iridium(001) on hafnium silicate (100) by ML-r²SCAN+rVV10 → interfacial distance 1.87 Å
titanium aluminide (101) on diamond-type carbon(110) by ML-r²SCAN+rVV10 → interfacial distance 1.81 Å
palladium(111) on Sc-ended scandium diboride (0001) by ML-r²SCAN+rVV10 → interfacial distance 2.26 Å
antimony(0001) on divanadium carbide (110) by ML-r²SCAN+rVV10 → interfacial distance 1.57 Å
platinum(001) on iridium oxide (100) by ML-r²SCAN+rVV10 → interfacial distance 1.55 Å
iron(110) on calcium fluoride (110) by ML-r²SCAN+rVV10 → interfacial distance 2.35 Å
gold(111) on Ga-ended Ti2GaC(0001) by ML-r²SCAN+rVV10 → interfacial distance 2.15 Å
nickel(111) on ditungsten boride (101) by ML-r²SCAN+rVV10 → interfacial distance 1.75 Å